Estimates from a network trained on simulations for possibly hypothetical materials

crystal	symmetry	functional	remark	result
K8Zn6RuXeF27	C2/m	ML-r2SCAN	without LO-TO splitting	highest Γ-point phonon frequency 568 1/cm
Hf2N2Se	Immm	ML-r2SCAN	-	electronic part of the relative permittivity (εel) 7.62
Ge2Ir2O3	P-1	ML-r2SCAN	-	E_f -0.94 eV atom⁻¹
YRh on InAlP2(001)	-	ML-r2SCAN with HSE06 band edges	this method failed a lab check	φBn 0.82 eV
Mn6Fe2Pd6Pt	R3	ML-r2SCAN	-	shear modulus μ 57 GPa
Tl3Nb on amorphous SiO2	-	ML-r2SCAN	a learned potential made the glass; this method failed a lab check	effective workfunction Φ_eff 3.79 eV
a-HfSiInOx (Hf:Si:In = 71:16:13)	-	ML-r2SCAN	a learned potential made the glass	static k value 15.6
La2ZnPtO6	R-3	ML-r2SCAN	-	bulk modulus 171 GPa